# Properties predicted by machine learning (not simulated directly)

interface between Ca2N and β-Ga2O3(001) by ML-r2SCAN with HSE06 band edges (remark: this method failed a lab check) -> Schottky barrier to the conduction band -0.05 eV
crystalline W3RuN4 gate on a-Al2O3, with 7 O/nm² at the interface by ML-DFT (r2SCAN) (remark: a learned potential made the glass; this method failed a lab check) -> effective work function 5.84 eV
Sr0.5Ca0.5TiO3/CaHfO3 heterostructure on a (001) CaHfO3 substrate by an ML model of a dielectric-dependent hybrid with spin–orbit coupling (remark: this method failed a lab check) -> ΔEv (Sr0.5Ca0.5TiO3 relative to CaHfO3) 0.70 eV
hexagonal RbMgF3 (rubidium magnesium fluoride) [P63/mmc], substitutional barium on the rubidium site (BaRb) by ML-r2SCAN with HSE06 band edges (remark: further charges may be stable) -> charge-state transition level (1+/0) referenced to the VBM 8.24 eV
largely disordered Sc3Ir gate on a-ZrO2, with 2 O/nm² at the interface by ML-DFT (r2SCAN) (remark: a learned potential made the glass; this method failed a lab check) -> effective work function 3.48 eV
tetragonal Cu2GePa [P4/mmm] by ML-DFT (r2SCAN) -> E_f -0.21 eV/atom
CaRuSi3 [Pm-3n], (110) surface by ML-DFT (r2SCAN) -> surface energy γ 1.17 J/m^2
orthorhombic Ba3O4Sn [Pmn21] by ML-DFT (r2SCAN) -> optical dielectric constant calculated with r2SCAN 4.34
cubic Al7GaNi4Rh4 [P-43m] by ML-DFT (r2SCAN) -> estimated band gap Eg 0.00 eV
AlGaN2(100) (Pmc21) [wurtzite (11-20)] with a HfSi(001) (Pnma) overlayer, coincidence cell 2 by ML-r2SCAN+rVV10 with HSE06 band edges (remark: this method failed a lab check) -> Schottky barrier to the conduction band 1.75 eV
tetragonal Ag2AlAuSr [I4mm] by ML-DFT (r2SCAN) -> estimated band gap Eg 0.00 eV
PdPo7O16 [C2], temperature: 300 by ML-DFT (r2SCAN) -> lattice contribution to the thermal conductivity at 300 K (directional average, single isotope per element, r2SCAN + BTE) 1.42 W/(m·K)
triclinic AsLaO10Si2Sr2 [P-1] by ML-hybrid DFT (HSE06) -> ε∞ 3.04
Ti43Sb47Te10 glass by ML-DFT (r2SCAN) (remark: a learned potential made the glass) -> ε(0) 22.6
trigonal MnTe2 (manganese ditelluride) [P-3m1], (10-10)-oriented surface by ML-DFT (r2SCAN) -> work function Φ 5.14 eV
monoclinic BiNbO8Sr4 [P21/c] by ML-DFT (r2SCAN) (remark: without LO-TO splitting) -> highest optical phonon frequency at Γ 733 cm⁻¹